Estimated by a model fitted to DFT

With ML-r²SCAN, we obtain for N diffusing interstitially in 3C-silicon carbide (+2 charge state) a migration barrier of 2.42 eV.